Estimated by a model fitted to DFT

## Y2BiO2(101) [I4/mmm]/TiSe2(0001) [P-3m1]
estimated r2SCAN+rVV10 results
separation work: 0.99 J/m²